1. non-crystalline 44.4HfO$_2$-40.2ZrO$_2$-5.8Y$_2$O$_3$-9.5SiO$_2$ (mol%): ML-r²SCAN (remark: a learned potential made the glass) total dielectric constant (electronic + ionic) 19.3
2. non-crystalline 60Ta$_2$O$_5$-40Ga$_2$O$_3$ (mol%): ML-r²SCAN (remark: a learned potential made the glass) total dielectric constant (electronic + ionic) 14.1